{"formula": "Au(001) on NbB(111) (CrB structure)", "xc": "ML-r²SCAN+rVV10", "remark": "this method failed a lab check", "interfacial work of separation [J/m2]": 3.09}
{"formula": "Sc (0001) bonded to MoB (112) (α-MoB type)", "xc": "ML-r²SCAN+rVV10", "remark": "this method failed a lab check", "interfacial work of separation [J/m2]": 4.16}
{"formula": "V (110) bonded to PbWO₄ (001) (scheelite type)", "xc": "ML-r²SCAN+rVV10", "remark": "this method failed a lab check", "interfacial work of separation [J/m2]": 2.34}
{"formula": "Ir (001) bonded to Si-ended Mo₅Si₃ (110) (W5Si3 type)", "xc": "ML-r²SCAN+rVV10", "remark": "this method failed a lab check", "interfacial work of separation [J/m2]": 4.99}
{"formula": "Ir (111) bonded to Sn-ended Zr₂SnC (0001) (211 MAX type)", "xc": "ML-r²SCAN+rVV10", "remark": "this method failed a lab check", "interfacial work of separation [J/m2]": 3.62}
{"formula": "K (110) bonded to W₂C (101) (ζ-Fe2N type)", "xc": "ML-r²SCAN+rVV10", "remark": "this method failed a lab check", "interfacial work of separation [J/m2]": 1.20}
{"formula": "Cu(111) on LiTaO3(10−10) (lithium niobate structure)", "xc": "ML-r²SCAN+rVV10", "remark": "this method failed a lab check", "interfacial work of separation [J/m2]": 0.88}
{"formula": "TiAl (101) bonded to KTaO₃ (110) (cubic perovskite type)", "xc": "ML-r²SCAN+rVV10", "remark": "this method failed a lab check", "interfacial work of separation [J/m2]": 1.64}
{"formula": "Mg (0001) bonded to LaScO₃ (001) (orthorhombic perovskite type)", "xc": "ML-r²SCAN+rVV10", "remark": "this method failed a lab check", "interfacial work of separation [J/m2]": 1.01}
{"formula": "Ca(001) on Al-ended V2AlC(0001) (211 MAX structure)", "xc": "ML-r²SCAN+rVV10", "remark": "this method failed a lab check", "interfacial work of separation [J/m2]": 1.57}
{"formula": "Al₃Sc (111) bonded to ZrO₂ (001) (baddeleyite structure)", "xc": "ML-r²SCAN+rVV10", "remark": "this method failed a lab check", "interfacial work of separation [J/m2]": 1.47}
{"formula": "TiN (001) bonded to SrO-ended SrTiO₃ (001) (cubic perovskite type)", "xc": "ML-r²SCAN+rVV10", "remark": "this method failed a lab check", "interfacial work of separation [J/m2]": 0.78}
{"formula": "Cu3Au(111) on Si2N2O(010) (sinoite structure)", "xc": "ML-r²SCAN+rVV10", "remark": "this method failed a lab check", "interfacial work of separation [J/m2]": 1.65}
{"formula": "Au(111) on GeO2(101) (rutile structure)", "xc": "ML-r²SCAN+rVV10", "remark": "this method failed a lab check", "interfacial work of separation [J/m2]": 0.77}
{"formula": "Pd (111) bonded to NbN (110) (rock salt type)", "xc": "ML-r²SCAN+rVV10", "remark": "this method failed a lab check", "interfacial work of separation [J/m2]": 3.70}
{"formula": "Ni(001) on MoB(112) (α-MoB structure)", "xc": "ML-r²SCAN+rVV10", "remark": "this method failed a lab check", "interfacial work of separation [J/m2]": 4.69}
{"formula": "W (110) bonded to Ta₂O₅ (100) (B-type pentoxide type)", "xc": "ML-r²SCAN+rVV10", "remark": "this method failed a lab check", "interfacial work of separation [J/m2]": 1.93}
{"formula": "Ag(111) on Ti-ended TiB2(0001) (aluminium diboride structure)", "xc": "ML-r²SCAN+rVV10", "remark": "this method failed a lab check", "interfacial work of separation [J/m2]": 3.38}
{"formula": "CuZn (110) bonded to AlF₃ (011̄2) (rhombohedral trifluoride type)", "xc": "ML-r²SCAN+rVV10", "remark": "this method failed a lab check", "interfacial work of separation [J/m2]": 0.35}
{"formula": "Cu (111) bonded to LaInO₃ (100) (orthorhombic perovskite type)", "xc": "ML-r²SCAN+rVV10", "remark": "this method failed a lab check", "interfacial work of separation [J/m2]": 1.37}
{"formula": "Cr (110) bonded to VSi₂ (0001) (C40 type)", "xc": "ML-r²SCAN+rVV10", "remark": "this method failed a lab check", "interfacial work of separation [J/m2]": 4.35}
{"formula": "Mg (0001) bonded to Al₂O₃ (011̄2) (corundum structure)", "xc": "ML-r²SCAN+rVV10", "remark": "this method failed a lab check", "interfacial work of separation [J/m2]": 0.94}
{"formula": "Zn (0001) bonded to Ga-ended Ti₂GaC (0001) (211 MAX type)", "xc": "ML-r²SCAN+rVV10", "remark": "this method failed a lab check", "interfacial work of separation [J/m2]": 1.66}
{"formula": "Sr(111) on SrSnO3(001) (orthorhombic perovskite structure)", "xc": "ML-r²SCAN+rVV10", "remark": "this method failed a lab check", "interfacial work of separation [J/m2]": 2.61}